Estimated by a model fitted to DFT

Calculations on V3B4(001) [Immm] with a TaAs2(20-1) [C2/m] overlayer with surrogate r2SCAN+rVV10 yield an ideal work of separation of 3.49 J/m2.

With surrogate r2SCAN+rVV10, we obtain for Os(10-11) [P6_3/mmc] with a Cd(0001) [P6_3/mmc] overlayer an ideal work of separation of 2.98 J/m2.

With surrogate r2SCAN+rVV10, we obtain for La2O2Te(101) [I4/mmm] with a CuTe(001) [Pmmn] overlayer (remark: this method failed a lab check: work of separation) an ideal work of separation of 0.46 J/m2.

Calculations on Cd(0001) on a C(111) (diamond type) substrate with surrogate r2SCAN+rVV10 (remark: this method failed its lab check) yield an ideal work of separation of 0.58 J/m2.

Calculations on TbAs(100) [Fm-3m] with a Sr3SnO(100) [Pm-3m] overlayer with surrogate r2SCAN+rVV10 yield an ideal work of separation of 1.2 J/m2.

Calculations on GaF3(01-12) [R-3c] with an YFeO3(110) [Pnma] overlayer with surrogate r2SCAN+rVV10 yield an ideal work of separation of 1.6 J/m2.

Calculations on CuAu(101) on a BN(110) (zinc blende type) substrate with surrogate r2SCAN+rVV10 (remark: this method failed its lab check) yield an ideal work of separation of 1.01 J/m2.

With surrogate r2SCAN+rVV10, we obtain for P63/mmc Tm(0001) on I4/m Ba2CaWO6(101) (remark: this method failed a lab check: work of separation) an ideal work of separation of 2.16 J/m2.

Calculations on Cmcm NiB(111) on Im-3m Fe(100) with surrogate r2SCAN+rVV10 yield an ideal work of separation of 4.78 J/m2.

With surrogate r2SCAN+rVV10, we obtain for Sr4As2O(001) [I4/mmm] with a ZrRh3(100) [Pm-3m] overlayer (remark: this method failed a lab check: work of separation) an ideal work of separation of 1.71 J/m2.

With surrogate r2SCAN+rVV10, we obtain for AgScSe2(10-10) [P-3m1] with a Sm(0001) [P6_3/mmc] overlayer (remark: this method failed a lab check: work of separation) an ideal work of separation of 2.14 J/m2.

Calculations on La2O3(0001) [P-3m1] with a NdOCl(001) [P4/nmm] overlayer with surrogate r2SCAN+rVV10 yield an ideal work of separation of 0.42 J/m2.

Calculations on Pt(001) on a ruthenium diboride-structured OsB2(110) substrate with surrogate r2SCAN+rVV10 (remark: this method has passed no lab check, and failed one on pairs that react) yield an ideal work of separation of 4.46 J/m2.

Calculations on F-43m AlP(110) on Ibam SiS2(010) with surrogate r2SCAN+rVV10 yield an ideal work of separation of 0.19 J/m2.

Calculations on CaNb2O4(100) [Pbcm] with a CuGaO2(01-12) [R-3m] overlayer with surrogate r2SCAN+rVV10 yield an ideal work of separation of 1.26 J/m2.

With surrogate r2SCAN+rVV10, we obtain for Ti3AlC2(0001) [P6_3/mmc] with a Ti3B4(001) [Immm] overlayer an ideal work of separation of 3.14 J/m2.

With surrogate r2SCAN+rVV10, we obtain for ScPdSb(110) [F-43m] with a HgCdTe2(001) [P-4m2] [zincblende (100)] overlayer an ideal work of separation of 1.1 J/m2.

With surrogate r2SCAN+rVV10, we obtain for Pb(111) on a B-terminated aluminium diboride-structured AlB2(0001) substrate (remark: this method has passed no lab check, and failed one on pairs that react) an ideal work of separation of 1.33 J/m2.

With surrogate r2SCAN+rVV10, we obtain for Hf(10-11) [P6_3/mmc] with a CuAl(001) [C2/m] overlayer an ideal work of separation of 3.55 J/m2.

Calculations on Li2Te(111) [Fm-3m] with a MgF2(101) [P4_2/mnm] overlayer with surrogate r2SCAN+rVV10 yield an ideal work of separation of 0.44 J/m2.

Calculations on Sb2Se3(101) [Pnma] with a Mo2B(211) [I4/mcm] overlayer with surrogate r2SCAN+rVV10 (remark: this method failed a lab check: work of separation) yield an ideal work of separation of 2.44 J/m2.

Calculations on I4/mcm Nb5Si3(101) on Pm-3m LiTl(111) with surrogate r2SCAN+rVV10 yield an ideal work of separation of 1.97 J/m2.

Calculations on NiTiO3(0001) [R-3] with a Zr2Ni(110) [I4/mcm] overlayer with surrogate r2SCAN+rVV10 (remark: this method failed a lab check: work of separation) yield an ideal work of separation of 3.82 J/m2.

Calculations on Fm-3m Pt(100) on P42/nmc Zn3P2(001) with surrogate r2SCAN+rVV10 (remark: this method failed a lab check: work of separation) yield an ideal work of separation of 3.18 J/m2.